Ga3 Mg1 Ni2 (space group Cmmm, #65) by ML-r²SCAN → plasmonic quality −ε1/ε2 at 633 nm 0.25
YHo2ZnCu2Si3 (space group P3m1) by ML-r²SCAN → plasmonic quality −ε1/ε2 at 633 nm 0.19
Mg3Ga4Al2 (space group C2/m) by ML-r²SCAN → plasmonic quality −ε1/ε2 at 633 nm 0.05
MoMn2Pt9 (space group P4/mmm) by ML-r²SCAN → plasmonic quality −ε1/ε2 at 633 nm 0.14
Ca4AuIn (space group P21/m) by ML-r²SCAN → plasmonic quality −ε1/ε2 at 633 nm 0.69
Ag1 Pd1 Sc1 Y1 (space group F4̄3m, #216) by ML-r2SCAN+rVV10 → plasmonic quality −ε1/ε2 at 633 nm 0.67
Ag4 La1 Sc5 (space group P4/mmm, #123) by ML-r²SCAN → plasmonic quality −ε1/ε2 at 633 nm 0.36
Sc2 Y3 Zn2 (space group C2/m, #12) by ML-r²SCAN → plasmonic quality −ε1/ε2 at 633 nm 0.13
Pr3Al10NiPd17 (space group R3m) by ML-r²SCAN → plasmonic quality −ε1/ε2 at 633 nm 0.51
ZrAgBa (space group I4mm) by ML-r²SCAN → plasmonic quality −ε1/ε2 at 633 nm 0.13
Fe12 Rh1 (space group I4/mmm, #139) by ML-r²SCAN → plasmonic quality −ε1/ε2 at 633 nm 0.14
ordered YSe₀.₂S₀.₈ (space group C2/m, #12) by ML-r²SCAN → plasmonic quality −ε1/ε2 at 633 nm 3.44
Ag1 Mg1 Ni4 Pd2 (space group I4mm, #107) by ML-r²SCAN → plasmonic quality −ε1/ε2 at 633 nm 0.64
Ga3 Mn4 Ni2 V2 (space group P6̄m2, #187) by ML-r²SCAN → plasmonic quality −ε1/ε2 at 633 nm 0.03
Cu1 La3 Ti21 W16 Zn7 (space group P4/mmm, #123) by ML-r²SCAN → plasmonic quality −ε1/ε2 at 633 nm 0.07
Mn1 Rh5 Sb1 (space group P4/mmm, #123) by ML-r²SCAN → plasmonic quality −ε1/ε2 at 633 nm 0.31
Al1 Ba5 (space group I4̄2m, #121) by ML-r²SCAN → plasmonic quality −ε1/ε2 at 633 nm 0.50
Co1 Ni1 Sb2 (space group P3̄m1, #164) by ML-r²SCAN → plasmonic quality −ε1/ε2 at 633 nm 0.28
NiPtTe2 (space group P-1) by ML-r²SCAN → plasmonic quality −ε1/ε2 at 633 nm 0.22
Pt1 S5 Zn4 (space group P4/mmm, #123) by ML-r²SCAN → plasmonic quality −ε1/ε2 at 633 nm 0.00
Ca4 Rh3 (space group R3̄m, #166) by ML-r²SCAN → plasmonic quality −ε1/ε2 at 633 nm 0.39
Nb1 O6 Ti3 (space group R3, #146) by ML-r²SCAN → plasmonic quality −ε1/ε2 at 633 nm 0.05
Al4 Ba9 Sn8 V12 (space group R3̄, #148) by ML-r²SCAN → plasmonic quality −ε1/ε2 at 633 nm 0.00
YSn3Ag4 (space group P4/mmm) by ML-r²SCAN → plasmonic quality −ε1/ε2 at 633 nm 0.34
Co1 Ir6 Ru1 (space group P4/mmm, #123) by ML-r²SCAN → plasmonic quality −ε1/ε2 at 633 nm 0.46
Ga3 Sr5 (space group P4/mmm, #123) by ML-r²SCAN → plasmonic quality −ε1/ε2 at 633 nm 0.90
Al1 Cu2 Yb2 (space group P4/mbm, #127) by ML-r²SCAN → plasmonic quality −ε1/ε2 at 633 nm 0.69
Ga1 Ti2 V1 (space group P4₂/mmc, #131) by ML-r²SCAN → plasmonic quality −ε1/ε2 at 633 nm 0.05
Cu1 Mg2 Sn6 (space group Immm, #71) by ML-r²SCAN → plasmonic quality −ε1/ε2 at 633 nm 0.96
AlCoNi6Ag5 (space group P-6m2) by ML-r²SCAN → plasmonic quality −ε1/ε2 at 633 nm 0.64
Al2PdGa4Sb3 (space group P-4m2) by ML-r²SCAN → plasmonic quality −ε1/ε2 at 633 nm 0.30
Ag3 Cu10 Zn3 (space group P6̄2m, #189) by ML-r²SCAN → plasmonic quality −ε1/ε2 at 633 nm 2.00